{"compound": "Ca8Al8SnSi7O32", "space_group": "Cm, #8", "method": "ML-HSE06", "estimated band gap E_g [eV]": 4.0}
{"compound": "Ag3Sn contact on CdSe (0001)", "method": "ML-r2SCAN", "energy per unit interface area [J/m^2]": 0.4}
{"compound": "GeTe (100) (Fm-3m)/GaSb (100) (F-43m) interface", "method": "ML-r2SCAN+rVV10", "remark": "this method failed a lab check", "ideal work of separation [J/m^2]": 0.8}
{"compound": "CuMgP4O12", "space_group": "Pnnm", "system": "(221) surface, from the bulk band edges", "method": "ML-HSE06", "IP [eV]": 9.7}
{"compound": "Ti6Nb2NiGeC8", "space_group": "P3m1, #156", "method": "ML-r2SCAN", "formation energy per atom [eV per atom]": -0.8}
{"compound": "Y3Si2O8Cl", "space_group": "Pnma", "method": "ML-r2SCAN", "conduction-band effective mass [mₑ]": 0.9}
{"compound": "InKO2", "space_group": "R-3m, #166", "method": "ML-r2SCAN", "remark": "without LO-TO splitting", "highest phonon wavenumber at q = 0 (without LO–TO splitting) [cm⁻¹]": 502}
{"compound": "TlSbO4", "space_group": "C2", "method": "ML-r2SCAN, quasi-harmonic to first order", "α_V/3 at 300 K (r2SCAN) [10⁻⁶/K]": 7}
{"compound": "Zn2SnGeN4", "space_group": "Pmn21", "system": "Sn migration by the interstitial mechanism, charge: 2, path: the easiest", "method": "ML-HSE06 on a learned potential's paths", "E_m [eV]": 0.9}
{"compound": "C18Br14O", "space_group": "P21, #4", "method": "ML-r2SCAN+rVV10", "effective mass (holes) [mₑ]": 6}
{"compound": "YbRh6As4", "space_group": "P-6m2", "method": "ML-r2SCAN", "formation energy per atom [eV per atom]": -0.7}
{"compound": "LiLaAl2", "space_group": "Cmcm", "method": "ML-PBEsol+SOC", "electron-phonon resistivity at 300 K [μΩ-cm]": 58}